# Machine-learning estimates for known or invented materials (not calculations)

Calculations on V2WRh9 (space group R3m) with ML-r2SCAN meta-GGA yield a Debye temperature of 488 K.
With ML-r2SCAN meta-GGA, we obtain for triclinic Zr$_{2}$ZnSn$_{8}$Pt$_{2}$Au$_{2}$ (space group P-1) a Debye temperature of 221 K.
With ML-r2SCAN meta-GGA, we obtain for orthorhombic Mg$_{6}$Al$_{16}$Ir$_{3}$Pd$_{6}$Pt$_{9}$ (space group Cmcm) a Debye temperature of 332 K.
With ML-r2SCAN meta-GGA, we obtain for tetragonal strontium magnesium silicide (SrMg$_{2}$Si$_{2}$) (space group I4/mmm) a Debye temperature of 454 K.
Calculations on InBAsS6 (space group C2/m) with ML-r²SCAN+rVV10 yield a Debye temperature of 233 K.
Calculations on tetragonal Y$_{5}$ZnFe$_{4}$Ni$_{16}$Rh$_{2}$ (space group I4/mmm) with ML-r2SCAN meta-GGA yield a Debye temperature of 391 K.
With ML-r2SCAN meta-GGA, we obtain for Nb5Co4Al (space group P4/mmm) a Debye temperature of 396 K.
With ML-r2SCAN meta-GGA, we obtain for Ti3N2F2 (space group R-3m) a Debye temperature of 515 K.
Calculations on trigonal titanium gold iron nitride (Ti$_{4}$AuFeN$_{2}$) (space group P-3m1) with ML-r2SCAN meta-GGA yield a Debye temperature of 495 K.
Calculations on tetragonal GeNi$_{5}$P (space group P4/mmm) with ML-r2SCAN meta-GGA yield a Debye temperature of 463 K.
With ML-r2SCAN meta-GGA, we obtain for orthorhombic Ga$_{6}$PdPt$_{5}$ intermetallic (space group Cmmm) a Debye temperature of 231 K.
Calculations on orthorhombic MnNiRhPt intermetallic (space group Pmmm) with ML-r2SCAN meta-GGA yield a Debye temperature of 390 K.
With ML-r²SCAN+U+rVV10, we obtain for orthorhombic Li$_{5}$V$_{3}$O$_{6}$F$_{2}$ (space group Pmma) a Debye temperature of 702 K.
With ML-r²SCAN+rVV10, we obtain for monoclinic Au$_{2}$SbTe$_{3}$ (space group Cc) a Debye temperature of 140 K.
Calculations on monoclinic tantalum bismuth oxide (Ta$_{2}$Bi$_{2}$O) (space group P2/m) with ML-r²SCAN+rVV10 yield a Debye temperature of 163 K.
With ML-r2SCAN meta-GGA, we obtain for tetragonal ZrV$_{2}$Al$_{5}$ intermetallic (space group I4/mmm) a Debye temperature of 570 K.
Calculations on hexagonal scandium copper germanide (Sc$_{3}$Cu$_{4}$Ge$_{2}$) (space group P-62m) with ML-r2SCAN meta-GGA yield a Debye temperature of 422 K.
Calculations on monoclinic Ta$_{4}$VSi$_{4}$MoO$_{16}$ (space group Pc) with ML-r²SCAN+U yield a Debye temperature of 525 K.
With ML-r2SCAN meta-GGA, we obtain for Pt5V (space group Cmmm) a Debye temperature of 298 K.
With ML-r²SCAN+rVV10, we obtain for monoclinic BaIn$_{2}$Se$_{2}$S$_{2}$ (space group Cc) a Debye temperature of 201 K.
With ML-r2SCAN meta-GGA, we obtain for rhombohedral La$_{2}$Rh$_{3}$Ga intermetallic (space group R-3m) a Debye temperature of 255 K.
Calculations on tetragonal cadmium zinc manganese oxide (CdZnMn$_{2}$O$_{4}$) (space group I-4) with ML-r2SCAN meta-GGA yield a Debye temperature of 308 K.
With ML-r2SCAN meta-GGA, we obtain for Sc3Mg4Pd4 (space group Immm) a Debye temperature of 249 K.
Calculations on tetragonal barium magnesium gold germanide (Ba$_{2}$MgAu$_{4}$Ge$_{3}$) (space group P-4m2) with ML-r2SCAN meta-GGA yield a Debye temperature of 204 K.